| crystal | space group | theory | remark | result |
|---|---|---|---|---|
| ZrAu4Al3 | I4/mmm, #139 | ML-r2SCAN | - | predicted energy band gap 0.00 eV |
| amorphous La78Ni22 oxide | - | ML-r2SCAN+rVV10 | a learned potential made the glass | formation energy per atom (E_form) -3.32 eV per atom |
| Cs3BaCa2F9 | P-3m1 | ML-r2SCAN | - | m_h* 8.7 m0 |
| Al4Zn2TeAs4Se | Cc | ML-r2SCAN+rVV10 | - | formation energy from the elements -0.59 eV per atom |
| ScNiSi contact on AlN (10-10) | - | ML-r2SCAN with HSE06 band edges | this method failed a lab check | barrier height Φ_Bn 2.65 eV |
| monolayer HfS2 on Cu(100) | - | ML-r2SCAN+rVV10 with HSE06 band edges | this method failed a lab check | barrier height Φ_Bn 0.29 eV |
| wurtzite-structured ZnO (11−20)/RuAl (110) interface | - | ML-r2SCAN+rVV10 | this method failed a lab check | separation work 1.82 J/m2 |
| PbTi0.75Sn0.25O3–KNbO3 heterointerface (substrate: K0.5Na0.5TaO3(001)) | - | an ML model of a dielectric-dependent hybrid+SOC | this method failed a lab check | conduction-band offset (KNbO3 minus PbSn0.25Ti0.75O3) -0.46 eV |